Machine-learning estimates, not calculations

HfSiO4 (space group I41/amd), Nb on Hf's site next to Re on Si's site | estimated HSE06 (remark: shallow levels aren't counted) | transition level above valence band (+3/+2) 2.32 eV
beta-Ga2O3 (space group C2/m), C on O's site next to Re on Ga's site | ML-HSE06 (remark: shallow levels aren't counted) | transition level above valence band (+4/+2) 1.47 eV
molybdenite (MoS2) (space group P63/mmc), Li-on-Mo substitution paired with a Sb-on-Mo substitution | estimated HSE06 (remark: shallow levels aren't counted) | transition level above valence band (-1/-2) 0.65 eV
m-ZrO2, W-on-Zr substitution paired with a Cl interstitial defect | ML-HSE06 (remark: shallow levels aren't counted) | transition level above valence band (+4/+3) 0.09 eV
4H-SiC (space group P63mc), Bi-on-Si substitution paired with a Co interstitial defect | ML-predicted HSE06 (remark: shallow levels aren't counted) | transition level above valence band (0/-1) 2.87 eV
zinc-blende GaAs (space group F-43m), Se on As's site next to interstitial vanadium (V, which isn't a vacancy) | surrogate HSE06 (remark: shallow levels aren't counted) | transition level above valence band (+2/+1) 0.78 eV
α-Al2O3, N-on-O substitution paired with a S-on-O substitution | ML-predicted HSE06 (remark: shallow levels aren't counted) | transition level above valence band (+2/+1) 1.78 eV
diamond cubic Si (space group Fd-3m), Cl on Si's site next to interstitial Cr | ML-predicted HSE06 (remark: shallow levels aren't counted) | transition level above valence band (+2/+1) 0.16 eV